Rough figures, taken from calculations and perturbed at random.

For the binding energy E_b (neutral pair from neutral constituents, isolated defects minus complex) for Sr on La's site next to Y on La's site in hexagonal La2O3 (P-3m1), the approximate HSE06 value is about 0.35 eV.
Based on approximate HSE06, the binding energy E_b (neutral pair from neutral constituents, isolated defects minus complex) for Sb_Si-C_i in Si is estimated at about 0.61 eV.
With the approximate HSE06 functional, the binding energy E_b (neutral pair from neutral constituents, isolated defects minus complex) for Be_In-O_P in InP works out to 2.0 eV.
The value we adopt for the approximate HSE06 binding energy E_b (neutral pair from neutral constituents, isolated defects minus complex) of F_O-Si_Hf in polar orthorhombic HfO2 (Pca21) is 1.51 eV.
The approximate HSE06 prediction for the binding energy E_b (neutral pair from neutral constituents, isolated defects minus complex) of Vac_Al-Vac_O in rhombohedral perovskite LaAlO3 is 7.11 eV.
The approximate HSE06 functional places the binding energy E_b (neutral pair from neutral constituents, isolated defects minus complex) for C_O-W_Hf in monoclinic HfO2 (remark: C_O–W_Hf can rearrange into a lower defect) at about 3.8 eV.
The binding energy E_b (neutral pair from neutral constituents, isolated defects minus complex) that approximate HSE06 assigns to Al_La-O_i in A-La2O3 is about 0.24 eV.
Here the binding energy E_b (neutral pair from neutral constituents, isolated defects minus complex) for F_O-Hf_Si in alpha-quartz SiO2 (P3221) (remark: the host may rearrange around F_O(0)) is given by approximate HSE06 as 0.42 eV.
Result for Ga on Zn's site next to a vacancy of Zn in InGaZnO4 (P2/m, an ordered alloy) (remark: the host may rearrange around v_Zn(0)), approximate HSE06 level, binding energy E_b (neutral pair from neutral constituents, isolated defects minus complex): about 2.55 eV.
When C_N-Ti_Al in AlN is treated with approximate HSE06, the binding energy E_b (neutral pair from neutral constituents, isolated defects minus complex) is 3.27 eV.
